Estimates for ideal, clean interfaces

ML-predicted r2SCAN+rVV10 predicts that TbZn(111) [Pm-3m] deposited on Ge$_{2}$ON$_{2}$(100) [Cmc2$_{1}$] (remark: this method failed a lab check: work of separation) has a work of separation of 3.88 J/m2. ML-predicted r2SCAN+rVV10 predicts that TiH$_{2}$(101) [I4/mmm] deposited on ZrGe$_{2}$(010) [Cmcm] has a work of separation of 2.5 J/m2. ML-predicted r2SCAN+rVV10 gives Cmcm HfSi2(010) on Im-3m Cr(111) a work of separation of 4.17 J/m2. ML-predicted r2SCAN+rVV10 predicts that WB$_{2}$(0001) [P6$_{3}$/mmc] deposited on AlAs(110) [F-43m] (remark: this method failed a lab check: work of separation) has a work of separation of 2.88 J/m2. ML-predicted r2SCAN+rVV10 gives Lu(0001) [P6$_{3}$/mmc] deposited on W(100) [Pm-3n] a work of separation of 4.26 J/m2. ML-predicted r2SCAN+rVV10 predicts that Ni$_{3}$Ge(100) [Pm-3m] deposited on ScNbO$_{4}$(110) [P2/c] (remark: this method failed a lab check: work of separation) has a work of separation of 1.58 J/m2. ML-predicted r2SCAN+rVV10 predicts that Ag$_{3}$Sn(100) [Pmmn] deposited on Fe$_{3}$O$_{4}$(111) [Fd-3m] has a work of separation of 1.96 J/m2. ML-predicted r2SCAN+rVV10 predicts that Fm-3m Ag(110) on P-4m2 InGaSb2(100) [zincblende (110)] (remark: this method failed a lab check: work of separation) has a work of separation of 1.22 J/m2. ML-predicted r2SCAN+rVV10 predicts that Re(10-11) [P6$_{3}$/mmc] deposited on Ru(0001) [P6$_{3}$/mmc] has a work of separation of 5.83 J/m2. ML-predicted r2SCAN+rVV10 predicts that Pm-3m Sc3InN(100) on Fm-3m PtSn2(110) has a work of separation of 2.03 J/m2. ML-predicted r2SCAN+rVV10 gives K$_{2}$Se(111) [Fm-3m] deposited on PtF$_{4}$(010) [Fdd2] a work of separation of 1.8 J/m2. ML-predicted r2SCAN+rVV10 gives CaTi$_{2}$O$_{4}$(010) [Cmcm] deposited on YZn(110) [Pm-3m] a work of separation of 2.11 J/m2.